Machine-learning estimates for known or invented materials:

When Sr on La's site in LaSnBO5 (space group P31) is calculated with ML-DD-RSH-CAM (remark: further charges may be stable), the E(+1/0) - E_VBM is 1.15 eV.
When Rb2KCs3I6 (space group P2/c, monoclinic) is calculated with ML-HSE06, the estimated electronic band gap is 4.91 eV.
We ran ML-r2SCAN on the dilute limit of Sr doping in omega-phase Ti and found that its ΔH_sol (elemental solute reference) is 3.41 eV.
When Ge interstitial migration in CuLaGe (space group P63/mmc, hexagonal) (path: the easiest) is calculated with ML-r²SCAN on a learned potential's paths, the barrier height for migration is 0.61 eV.
We ran ML-r2SCAN on amorphous Se-Si (8 at.% Si, balance Se) (remark: a learned potential made the glass) and found that its static dielectric constant ε0 is 7.48.
When MnCuCaO4 (space group Pmc21, orthorhombic) is calculated with ML-r²SCAN+U, the shear modulus is 81 GPa.
We ran ML-r²SCAN+rVV10 with HSE06 band edges on AlN(10-10) (P63mc) on Bi2Te2S(0001) (R-3m) and found that its valence band discontinuity ΔEv (positive if higher in AlN) is -1.13 eV.
When PtZnNa2O4 (space group P42/nmc, tetragonal) is calculated with ML-GW (G₀W₀@r²SCAN), the estimated electronic band gap is 2.73 eV.
We ran ML-r2SCAN on the (100) surface of Sr6Sm3Zn3Si2Sn4 (space group Immm, orthorhombic) and found that its γ_surf is 0.82 J/m2.
When the interface between amorphous Al0.8Ta0.2O1.7 and 1L MoSe2 is calculated with ML-r²SCAN with hybrid band edges (remark: a learned potential made the glass; this method failed a lab check), the conduction-edge offset (Al0.8Ta0.2O1.7 relative to MoSe2) is 1.59 eV.
When the (11-20) surface of Sn5Ge4 (space group P-3, trigonal) is calculated with ML-r2SCAN, the work function is 4.47 eV.
We ran ML-r²SCAN with HSE06 band edges on the ScPd/Si(001) interface, with Er segregated at the interface (remark: this method failed a lab check; 4f levels left out) and found that its Schottky barrier to the conduction band is 0.21 eV.
We ran ML-r²SCAN+rVV10 on amorphous Sn79Ge12As9 oxide (remark: a learned potential made the glass) and found that its mass density ρm is 6.12 g/cc.
We ran an ML model of a dielectric-dependent hybrid + spin-orbit coupling on a β-Al0.25In0.5Ga1.25O3/β-Ga2O3 heterostructure, strained to β-Al0.5In0.5GaO3 (001) (remark: this method failed a lab check) and found that its valence band discontinuity ΔEv (positive if higher in β-Al0.25In0.5Ga1.25O3) is 0.08 eV.
We ran an ML model of the study of adsorption in HSE06 (starting from r²SCAN's structures) on the (001) surface of Sc10O19 (space group P42/n, tetragonal) and found that its HSE06 adsorption energy of H is -0.74 eV.
We ran ML-r²SCAN+rVV10 on Ge2PtO7 (space group P21/c) and found that its formation energy is -1.21 eV atom⁻¹.
When Ca(111) on MgF2(100) (rutile structure) is calculated with ML-r²SCAN+rVV10 (remark: this method failed a lab check), the interfacial work of separation is 0.63 J/m2.
When Ce3Cu5P8 (space group R-3m, rhombohedral) is calculated with ML-r²SCAN+rVV10, the Drude plasma frequency is 2.41 eV.
We ran ML-r2SCAN on amorphous zirconium tantalum titanium oxide (Ta/(Zr+Ta+Ti) = 0.33, Ti/(Zr+Ta+Ti) = 0.06) (remark: a learned potential made the glass) and found that its static dielectric constant ε0 is 22.3.
When the silicon–tin anti-site defect pair in Ti2Si2Sn (space group P4/mbm, tetragonal) (charge: 0) is calculated with ML-r2SCAN, the site-exchange energy for two neighboring atoms is 0.24 eV.
When amorphous Te-Sn-S (12 at.% Sn and 3 at.% S, balance Te) is calculated with ML-r²SCAN+rVV10 (remark: a learned potential made the glass), the formation energy per atom is 0.05 eV atom⁻¹.
We ran ML-r2SCAN on Lu5Zr5B4Ru6 (space group R3) and found that its Drude plasma frequency is 1.72 eV.
We ran ML-r²SCAN+U on Eu2UF8 (space group I4/mmm) and found that its shear modulus is 33.6 GPa.
We ran ML-r²SCAN+U on Cu3Fe6VHoTeO18 (space group P-1, triclinic) (remark: without LO-TO splitting) and found that its ω_max(Γ) is 724 cm⁻¹.
We ran ML-r2SCAN on the (10-10) surface of Sr2CO4 (space group P-62m) and found that its γ_surf is 0.75 J/m2.
We ran ML-r²SCAN+U on NiMgF4 (space group C2/c, monoclinic) and found that its formation energy is -3.04 eV atom⁻¹.
When Ti10Zr6C3S7 (space group R-3m, rhombohedral) is calculated with ML-r2SCAN, the estimated electronic band gap is 0.00 eV.
We ran ML-r2SCAN on Ba9La6Re2Pd8 (space group P1) and found that its shear modulus is 10.3 GPa.
We ran ML-r²SCAN, from the Fermi surface on Al10Ir2Y (space group Cmcm, orthorhombic) and found that its mean plasma energy ħω_p is 2.60 eV.
We ran ML-r²SCAN+U on CrBaCO6 (space group P312, trigonal) (evaluated at temperature T = 300 K) and found that its lattice thermal conductivity without isotope scattering is 2.31 W/m-K.
We ran an ML model of the study of adsorption in HSE06 (starting from r²SCAN+rVV10's structures) on the (112) surface of orthorhombic NiMo2B2 and found that its HSE06 adsorption energy of H is -0.95 eV.
When amorphous Ge-Sb (27 at.% Sb, balance Ge) is calculated with ML-r²SCAN+rVV10 (remark: a learned potential made the glass), the formation energy per atom is 0.19 eV atom⁻¹.